Estimated by a model fitted to DFT

Ba5Ta4O15(0001) covered by Pt2B(0001) by estimated r2SCAN+rVV10 (remark: this method failed a lab check: work of separation) -> work of separation 0.69 J/m²
Ru(0001) covered by hexagonal NbN(10-11) by estimated r2SCAN+rVV10 -> work of separation 4.35 J/m²
Cm InGa3N4(010) [wurtzite (11-20)] on R-3m NaN3(01-12) by estimated r2SCAN+rVV10 -> work of separation 0.61 J/m²
Ta2O5(100) covered by K3P(10-10) by estimated r2SCAN+rVV10 -> work of separation 0.74 J/m²
Al3Sc(111) on CaCO3(10−14) (calcite structure) by estimated r2SCAN+rVV10 (remark: this method failed a lab check: a work of adhesion's change between two substrates) -> work of separation 0.71 J/m²
InGaZnO4(11-20) covered by ScGe(010) by estimated r2SCAN+rVV10 (remark: this method failed a lab check: work of separation) -> work of separation 2.1 J/m²
YOF(01-12) covered by Pd(100) by estimated r2SCAN+rVV10 (remark: this method failed a lab check: work of separation) -> work of separation 1 J/m²
Ba3SiO5(112) covered by Ta2N(10-10) by estimated r2SCAN+rVV10 (remark: this method failed a lab check: work of separation) -> work of separation 1.06 J/m²